Surrogate-model predictions

SiC [F-43m], Mg migration by the vacancy mechanism, 3C, on C's site, paired with a vacancy of C, charge -4; ML-estimated r2SCAN; migration barrier 4.53 eV
wurtzite BeO [P6₃mc], Auᵢ diffusion, q=-1; ML-predicted r2SCAN; migration barrier 0.88 eV
zircon-type HfO₄Si [I4₁/amd], Reᵢ diffusion, q=+1; ML-estimated HSE06; migration barrier 1.54 eV